Output of a DFT surrogate for possibly hypothetical materials (not simulated directly):

double perovskite Sr$_2$YNbO$_6$
functional: ML-hybrid DFT (HSE06)
electronic dielectric constant: 4.0

GeIr2O6 in P-31m
functional: ML-DFT (r2SCAN)
free-carrier plasma frequency: 1.9 eV